A fitted model's guesses for real and hypothetical materials.

Au2CaF8 in P4/nnc, #126 | ML-hybrid DFT (HSE06) | estimated band gap Eg 4.3 eV
MgCO3 in R-3c, #167, (10-11) slab, from the bulk band edges | ML-hybrid DFT (HSE06) | valence band maximum below the vacuum level 8.6 eV
Ba2SiO4 in I4/mmm | ML-r2SCAN0 | optical permittivity ε_opt 3.5
cubic MgRh2O4 (110) on rock-salt MgO (100), fit 2 | ML-r2SCAN+rVV10 (remark: this method failed a lab check) | W_sep 1.4 J/m2
amorphous As24Ge13Sb30Te33 | ML-r2SCAN+rVV10 (remark: a learned potential made the glass) | elastic modulus 26 GPa
Ti4BC2 in Cmcm, #63, (132) slab | ML-DFT (r2SCAN) | ΔE_CO* (r2SCAN) -3.4 eV
ordered MoSe0.5S1.5 in P3m1, #156, H_i, growth conditions most conducive to defect formation | ML-r2SCAN+rVV10 with HSE06 band edges (remark: further charges may be stable) | defect formation energy with EF halfway between the VBM and CBM 1.7 eV
TaTbO4 in I41/amd, #141, (100) slab | ML-DFT (r2SCAN) (remark: 4f levels left out) | valence band maximum below the vacuum level 7.6 eV
tetragonal Sr2Nb5O9 (001) on a monoclinic Al2O3 (100) substrate | ML-r2SCAN+rVV10 with HSE06 band edges (remark: this method failed a lab check) | Schottky barrier Φn 2.2 eV
Ba3Pd2Sn4 in C2/m | ML-DFT (r2SCAN) | shear modulus 20 GPa
CsTiS2O8 in P-3, #147 | ML-hybrid DFT (HSE06) | optical permittivity ε_opt 2.5
TlLiFr2F6 in Fm-3m, #225 | ML-DFT (r2SCAN) | optical permittivity ε_opt 2.6
Pt(111) on BaO-ended BaZrO3(001) (cubic perovskite structure) | ML-r2SCAN+rVV10 with HSE06 band edges | Schottky barrier Φn 2.6 eV
Sc in P63/mmc, dilute Ti solute | ML-DFT (r2SCAN) | solution enthalpy referenced to the pure solute element 0.5 eV
amorphous Ca0.65Na0.35O0.825 | ML-r2SCAN+rVV10 (remark: a learned potential made the glass) | ΔE_form -2.5 eV atom⁻¹
MoSr3NaO6 in C2/c, #15, evaluated at temperature T = 300 K | ML-r2SCAN+U | lattice thermal conductivity without isotope scattering 4 W/(m·K)
Ag in Fm-3m, dilute Fe solute | ML-DFT (r2SCAN) | solution enthalpy referenced to the pure solute element 1.2 eV
cubic CaSe (100)/tetragonal MgF2 (100) interface | ML-r2SCAN+rVV10 with HSE06 band edges | hole barrier from CaSe into MgF2 5.9 eV
InAs/In0.8125Al0.1875As on InP(110) | ML-HSE06+SOC (remark: this method failed a lab check) | hole barrier from InAs into In0.8125Al0.1875As 0.2 eV
I-42d CuAlSe2(110) on P-4m2 InGaSb2(001) [zincblende (100)] | ML-r2SCAN+rVV10 with HSE06 band edges | hole barrier from CuAlSe2 into InGaSb2 -1.2 eV
SnZn2Ca2BaF13 in P21/c, #14 | ML-hybrid DFT (HSE06) | estimated band gap Eg 2.7 eV
monolayer MoS2 on PdBi2 | ML-r2SCAN+rVV10 with HSE06 band edges (remark: this method failed a lab check) | Schottky barrier Φn 0.2 eV
UCe2LaO8 in I-4, #82 | ML-hybrid DFT (HSE06) | optical permittivity ε_opt 5.3
fcc Cu (111) on rhombohedral Fe2O3 (0001) | ML-r2SCAN+rVV10 (remark: this method failed a lab check) | W_sep 1.6 J/m2